Learned estimates of DFT results for materials that may not exist (not simulated directly):

Calculations on the (051) surface of SrAu2SnS4 [C2221] with ML-r²SCAN yield an ionization potential of 5.86 eV.
With ML-r²SCAN, we obtain for the (010) surface of B2 Be2 O5 [Fdd2, no. 43] an ionization potential of 7.46 eV.
With ML-r²SCAN, we obtain for the (1-10) surface of C18H14O4 [P-1, no. 2] an ionization potential of 5.45 eV.
Calculations on the (11-20) surface of Au1 Ir1 O2 [R3m, no. 160] with ML-r2SCAN+rVV10 yield an ionization potential of 5.33 eV.
Calculations on the (100) surface of Lu2Ti2O7 (lutetium titanate) [C2/m, no. 12] with ML-r²SCAN yield an ionization potential of 7.10 eV.
Calculations on the (101) surface of TiO(CO4) [Pnma] with ML-r2SCAN+rVV10 yield an ionization potential of 7.87 eV.
Calculations on the (100) surface of OsSe2 (osmium diselenide) [Pa-3, no. 205] with ML-r²SCAN yield an ionization potential of 5.02 eV.
Calculations on the (121) surface of K5Mg3AlW9O34 [P42/m] with ML-r²SCAN yield an ionization potential of 6.93 eV.
Calculations on the (10-17) surface of In2 Se6 Sr5 [R-3m, no. 166] with ML-r2SCAN+rVV10 yield an ionization potential of 3.93 eV.
With ML-r2SCAN+U, we obtain for the (30-1) surface of Al1 Co4 O5 [C2/m, no. 12] an ionization potential of 4.46 eV.
Calculations on the (110) surface of As1 S3 Y3 [Pm-3m, no. 221] with ML-r2SCAN+rVV10 yield an ionization potential of 4.31 eV.
Calculations on the (100) surface of Ca1 Cu2 F8 Sr1 [P2_12_12_1, no. 19] with ML-r²SCAN yield an ionization potential of 7.01 eV.
Calculations on the (010) surface of Ga1 Mg2 N4 Sb1 [Pmn2_1, no. 31] with ML-r²SCAN yield an ionization potential of 4.96 eV.
With ML-r²SCAN, we obtain for the (11-20) surface of ordered Ga0.25Al0.75P [R3m, no. 160] an ionization potential of 5.86 eV.
Calculations on the (20-1) surface of Mn2 Ni2 O9 V2 [C2/m, no. 12] with ML-r2SCAN+U yield an ionization potential of 5.71 eV.
With ML-r²SCAN, we obtain for the (010) surface of B22 C4 N3 [Cm, no. 8] an ionization potential of 5.15 eV.
Calculations on the (01-11) surface of Lu2O2S (lutetium oxysulfide) [P-3m1, no. 164] with ML-r²SCAN yield an ionization potential of 5.44 eV.
With ML-r²SCAN, we obtain for the (01-11) surface of Bi1 O8 Rb1 Se2 [P-3, no. 147] an ionization potential of 7.36 eV.
Calculations on the (103) surface of Sc2O3 [Fddd] with ML-r²SCAN yield an ionization potential of 6.03 eV.
Calculations on the (101) surface of CuTiTaO5 [P21] with ML-r²SCAN yield an ionization potential of 5.62 eV.
Calculations on the (110) surface of Cd2AsI [Pna21] with ML-r²SCAN yield an ionization potential of 5.49 eV.
Calculations on the (112) surface of Mo1 O4 Zr1 [I4_1/amd, no. 141] with ML-r²SCAN yield an ionization potential of 5.62 eV.
Calculations on the (201) surface of Cs2Na2SnO4 [Cmce] with ML-r²SCAN yield an ionization potential of 3.40 eV.
Calculations on the (100) surface of B1 Cu1 Hg2 Se4 [I-42m, no. 121] with ML-r2SCAN+D4 yield an ionization potential of 5.10 eV.